Crystal & Space group & Case & Theory & Remark & Result \\
\hline
Rh4In3Al & P2/m & neutral Al vacancy, Al-rich & ML-DFT (r2SCAN) & - & formation energy 2.81 eV \\
amorphous Ge29As32Sb11S28 & - & - & ML-r²SCAN+rVV10 & a learned potential made the glass & Young's modulus 35.4 GPa \\
V2Mg2O7 & P21/c, #14 & - & ML-r²SCAN+rVV10 & - & hole mass 4.5 m_e \\
TiBa3O5 & Pnma, #62 & - & ML-DFT (r2SCAN) & - & mean electron effective mass 1.67 m_e \\